{"formula": "trigonal MnReAsO7", "sg": "P-3", "case": "As and Mn on each other's sites, charge: 0", "xc": "ML-r2SCAN", "total energy change on exchanging the positions of two nearby atoms [eV]": 2.8}
{"formula": "monolayer ZrSe2 on PtTe", "xc": "ML-r2SCAN+rVV10 with HSE06 band edges", "remark": "this method failed a lab check", "Schottky barrier to the conduction band [eV]": 0.2}
{"formula": "(1 1 0)-oriented cubic ZnHg3S4 surface", "sg": "Pm-3n", "xc": "ML-r2SCAN", "workfunction [eV]": 5.4}
{"formula": "orthorhombic NiP2TeO9", "sg": "Pnma", "xc": "ML-r2SCAN+U", "E_form [eV atom⁻¹]": -1.8}
{"formula": "monoclinic Rb3CuO2", "sg": "P21/c", "xc": "ML-r2SCAN", "hole effective mass [m_0]": 17}
{"formula": "orthorhombic Mg2SiGeN4", "sg": "Pna21", "xc": "ML-r2SCAN", "E_form [eV atom⁻¹]": -1.0}
{"formula": "tetragonal LuNi2Si2", "sg": "I4/mmm", "xc": "ML-r2SCAN", "plasma frequency ω_p [eV]": 5.2}
{"formula": "SrLa5F17", "sg": "Cm", "xc": "ML-r2SCAN", "predicted band gap E_g [eV]": 7.0}
{"formula": "P4/nmm InBi(001) on P63mc AlN(10-10), fit 3", "xc": "ML-r2SCAN+rVV10", "remark": "this method failed a lab check", "work of separation [J/m²]": 0.6}
{"formula": "Mg15Mn12Cu5O32", "sg": "P42/nmc", "xc": "ML-r2SCAN+U", "remark": "without LO-TO splitting", "highest optical phonon frequency at Γ [1/cm]": 623}
{"formula": "platinum", "case": "dilute Sb solute", "xc": "ML-r2SCAN", "solution energy referenced to the solute's elemental chemical potential [eV]": -0.6}
{"formula": "(1 0 -1)-oriented monoclinic Sr3InBAs2P2 surface", "sg": "C2/c", "case": "from the bulk band edges", "xc": "ML-HSE06", "ionization potential (IP) [eV]": 4.0}